{"formula": "Sr(PF6)2", "sg": "P-4m2", "xc": "ML-r2SCAN+rVV10", "effective mass of holes [m₀]": 10}
{"formula": "AgCrHfSe4", "sg": "Imma", "case": "evaluated at temperature T = 300 K", "xc": "ML-r²SCAN", "isotopically pure κph [W/(m K)]": 2.1}